Neural-network predictions for possibly hypothetical materials (not simulated directly).

Calculations on amorphous Ti80Ba20 oxide with ML-r2SCAN with HSE06's shift (remark: a learned potential made the glass; this method failed a lab check) yield a predicted E_Tauc of 4.22 eV.

Calculations on a-P₂₀As₄₈S₃₂ with ML-r2SCAN with HSE06's shift (remark: a learned potential made the glass; this method failed a lab check) yield a predicted E_Tauc of 1.26 eV.

Calculations on a-Hf₁₃Ge₁₄S₆₀Se₁₃ with ML-r2SCAN with HSE06's shift (remark: a learned potential made the glass; this method failed a lab check) yield a predicted E_Tauc of 2.29 eV.

With ML-r2SCAN with HSE06's shift, we obtain for a-Si₀.₈₂Y₀.₁₈O₀.₆₉₂N₀.₈₁₂ (remark: a learned potential made the glass; this method failed a lab check) a predicted E_Tauc of 4.69 eV.

With ML-r2SCAN with HSE06's shift, we obtain for a-In₈Te₈₂S₁₀ (remark: a learned potential made the glass; this method failed a lab check) a predicted E_Tauc of 0.55 eV.

With ML-r2SCAN with HSE06's shift, we obtain for a-Si₀.₆₅Zn₀.₂₃B₀.₁₂O₁.₃₅₂N₀.₂₃₉ (remark: a learned potential made the glass; this method failed a lab check) a predicted E_Tauc of 4.87 eV.

Calculations on a-Ge₁₂As₃Te₅₇S₂₈ with ML-r2SCAN with HSE06's shift (remark: a learned potential made the glass; this method failed a lab check) yield a predicted E_Tauc of 0.76 eV.

With ML-r2SCAN with HSE06's shift, we obtain for amorphous Al74Ti10Ta8Ni8 oxide (remark: a learned potential made the glass; this method failed a lab check) a predicted E_Tauc of 4.37 eV.